Neural-network predictions for materials that may not exist:

Calculations on Ag(111)/monolayer HfS$_{2}$ with ML-r2SCAN+rVV10 with HSE06 band edges (remark: this method failed a lab check) yield an electron barrier of 0.24 eV.